Surrogate-model predictions

The As_N-Cl_N complex in 2H-AlN was studied in ML-estimated HSE06 (remark: shallow levels aren't counted), where its +3/+2 thermodynamic level (from VBM) equals 0.48 eV.

In at a La site next to Zr in place of one La atom in rhombohedral LaAlO3 was studied in surrogate HSE06 (remark: shallow levels aren't counted), where its transition level above valence band (0/-1) equals 5.26 eV.